Machine-learning estimates, not calculations

Calculations on a TaN(10-11) [P-6m2]/monoclinic MoO2(100) junction with estimated r2SCAN+rVV10 yield an interfacial work of separation of 3.36 J/m².